These calculated values have been blurred a little, so none is exact.

The approximate HSE06 number for the migration barrier (in all three dimensions) of Na hopping between interstitial positions in GaP (q=+1) is about 1.26 eV.
In this work, the energy relative to the main interface site (in place of In, in the interior of In0.5Ga0.5As) for a substitutional Mn impurity (Ga or In site) at the In<sub>0.5</sub>Ga<sub>0.5</sub>As/InP(001) interface (1.43×10¹⁴ per cm²) at the approximate r2SCAN level is 0.02 eV.
Result for an O–Si defect pair (O<sub>C</sub>–Si<sub>C</sub>) in 4H-SiC, approximate HSE06 level, metastable transition level below conduction band (+2/+1): 0.84 eV.
Density functional theory with approximate r2SCAN+rVV10 with HSE06 band edges puts the valence offset (film less substrate) for a film of tetragonal CuInS<sub>2</sub> (110) on mullite-type Bi<sub>2</sub>Al<sub>4</sub>O<sub>9</sub> (010) at about 1.54 eV.
Density functional theory with approximate r2SCAN+rVV10 with HSE06 band edges puts the electron barrier from the lower sheet into the upper for PtSTe on HfS2 (remark: unreliable, as it has next to no gap) at about 1.10 eV.
The approximate r2SCAN+rVV10 with HSE06 band edges result for the hole barrier from the lower sheet into the upper of a HfSeS/WSeS van der Waals heterostructure (remark: this method failed a lab check: barrier for holes) is 0.10 eV.
Approximate r2SCAN puts the migration barrier (along [0 0 1]) for Ca hopping between interstitial positions in zircon-type ZrSiO<sub>4</sub> (q=+2) at 0.15 eV.
For the binding energy (positive if they attract) (Fermi level at mid-gap) of a C–Zn defect pair (C<sub>Ga</sub>–Zn<sub>Ga</sub>) in GaN, approximate HSE06 yields about 0.46 eV.
The upper bound on the migration barrier (in all three dimensions) obtained with approximate r2SCAN for C hopping between interstitial positions in ZnO (q=+4) is about 1.55 eV.
In the approximate HSE06 description of Cd on Ga's site next to O on P's site in zinc-blende GaP (F-43m), the transition level above valence band (0/-2) is about 2.16 eV.
Approximate r2SCAN+rVV10 with HSE06 band edges predicts the valence offset (film less substrate) for a film of B1 CdO (100) on tetragonal In<sub>2</sub>S<sub>3</sub> (001) to be -0.32 eV.
Method: approximate HSE06; property: binding energy (positive if they attract) (between neutral defects); structure: a Mg–Zn defect pair (Mg<sub>Ga</sub>–Zn<sub>Ga</sub>) in GaN; value: 0.6 eV.
Method: approximate r2SCAN; property: transition level above valence band (+3/+2); structure: a N–H defect pair (N<sub>O</sub>–H<sub>i</sub>) in monoclinic Ga<sub>2</sub>O<sub>3</sub>; value: about 0.08 eV.
